Estimated by a model fitted to DFT

estimated r2SCAN+rVV10 predicts that Pd(100) with an Ir3Si(001) overlayer has a W_sep of 4.6 J m⁻².
estimated r2SCAN+rVV10 gives Cs2S3(010) with a Ba2NF(10-14) overlayer a W_sep of 0.5 J m⁻².
estimated r2SCAN+rVV10 gives MgAl2O4(110) with a CoCr2O4(110) overlayer a W_sep of 4.6 J m⁻².
estimated r2SCAN+rVV10 gives AlInAs2(100) [zincblende (110)] with a Fe3Si(100) overlayer (remark: this method failed a lab check: work of separation) a W_sep of 2.4 J m⁻².
estimated r2SCAN+rVV10 gives R-3m MgCN2(01-12) on Pna21 CdP2(110) a W_sep of 0.4 J m⁻².
estimated r2SCAN+rVV10 gives Mn2Au(110) with a NbB2(0001) overlayer a W_sep of 3.8 J m⁻².
estimated r2SCAN+rVV10 gives monoclinic MoO2(010) with an YB2(10-11) overlayer a W_sep of 2.4 J m⁻².
estimated r2SCAN+rVV10 predicts that Fd-3m LaNi2(111) on Pnma YAlO3(110) (remark: this method failed a lab check: work of separation) has a W_sep of 2.1 J m⁻².
estimated r2SCAN+rVV10 gives Fm-3m Au(110) on F-43m CuI(100) (remark: this method failed a lab check: work of separation) a W_sep of 1 J m⁻².